# Values estimated by a neural network

Calculations on UTa3C3 (space group P63/mmc) with ML-DFT-r2SCAN yield an intensity reflection coefficient at 650 nm of 53.0 %.
With ML-DFT-r2SCAN, we obtain for K3Os2Zn3 (space group No. 11) an intensity reflection coefficient at 650 nm of 41.3 %.
Calculations on BaMgPd2Ga (space group No. 44) with ML-DFT-r2SCAN yield an intensity reflection coefficient at 650 nm of 64.4 %.
Calculations on LaPd6P4 (space group No. 187) with ML-DFT-r2SCAN yield an intensity reflection coefficient at 650 nm of 49.4 %.
With ML-DFT-r2SCAN, we obtain for Pt4GaSn (space group Imma) an intensity reflection coefficient at 650 nm of 60.2 %.
Calculations on YbMgGe (space group No. 62) with ML-DFT-r2SCAN yield an intensity reflection coefficient at 650 nm of 46.5 %.
Calculations on Ti5V3Ni5Pt5W2 (space group No. 123) with ML-DFT-r2SCAN yield an intensity reflection coefficient at 650 nm of 59.2 %.
Calculations on LaY5S6 (space group No. 12) with ML-DFT-r2SCAN yield an intensity reflection coefficient at 650 nm of 84.5 %.
Calculations on CaSc2Fe3 (space group No. 123) with ML-DFT-r2SCAN yield an intensity reflection coefficient at 650 nm of 53.4 %.
With ML-DFT-r2SCAN, we obtain for Ca4Ge4BiRh3Au3 (space group No. 162) an intensity reflection coefficient at 650 nm of 54.4 %.
With ML-DFT-r2SCAN, we obtain for CaPtAu2 (space group No. 139) an intensity reflection coefficient at 650 nm of 56.9 %.
Calculations on Y3Al4Sn2 (space group No. 12) with ML-DFT-r2SCAN yield an intensity reflection coefficient at 650 nm of 57.1 %.
Calculations on Zr2GaC (space group No. 160) with ML-DFT-r2SCAN yield an intensity reflection coefficient at 650 nm of 48.4 %.
With ML-DFT-r2SCAN, we obtain for Ca2ScAlGa2 (space group No. 6) an intensity reflection coefficient at 650 nm of 56.4 %.
With ML-DFT-r2SCAN, we obtain for LaCu3Zn2 (space group Cmcm) an intensity reflection coefficient at 650 nm of 67.6 %.
With ML-DFT-r2SCAN, we obtain for Zr3FeCuRh3 (space group No. 194) an intensity reflection coefficient at 650 nm of 56.8 %.
Calculations on HoAl3VSn3Pd8 (space group No. 8) with ML-DFT-r2SCAN yield an intensity reflection coefficient at 650 nm of 57.9 %.
With ML-DFT-r2SCAN, we obtain for ScTi4Fe5 (space group No. 123) an intensity reflection coefficient at 650 nm of 58.2 %.
With ML-DFT-r2SCAN, we obtain for Y3Al3CuHg2Pd8 (space group No. 121) an intensity reflection coefficient at 650 nm of 62.3 %.
With ML-DFT-r2SCAN, we obtain for AuZn8 (space group I4/mmm) an intensity reflection coefficient at 650 nm of 91.2 %.
Calculations on CaAl3Ru (space group No. 47) with ML-DFT-r2SCAN yield an intensity reflection coefficient at 650 nm of 47.8 %.
With ML-DFT-r2SCAN, we obtain for TiCu2 (space group I4/mmm) an intensity reflection coefficient at 650 nm of 53.1 %.
With ML-DFT-r2SCAN, we obtain for NiPtGa2 (space group No. 12) an intensity reflection coefficient at 650 nm of 55.9 %.
With ML-DFT-r2SCAN, we obtain for BaRh2Ga2 (space group No. 139) an intensity reflection coefficient at 650 nm of 54.1 %.